Estimates, from a fitted model

compound | ML-estimated band gap [eV]
Si0.08Te0.92O2, 3.7
KSmMo1.68Cr0.32S8, 1.6
B2HgSe4, 2.2
Nb2Sb2PbO9, 2.9
NaCeMgS3, 2.6
ScTi1.85Zr0.15O5, 0.9
Tl1.01Ga0.99O3, 2.4
Ag2.05Mn0.784Co0.196Sn0.99Se4, 1.2
K2MnGe3Se8, 2.0
Rb2CrI5Cl, 1.1
Co0.25Fe2.75O4, 1.8
Cu2.97Tl0.03Bi6S10I, 0.73
MgIn2Te4, 1.6
Ag0.5GeCu0.5Pb1.25O4, 2.4
Pr2S0.06O2.94, 4.2
GdCdCuSe3, 1.8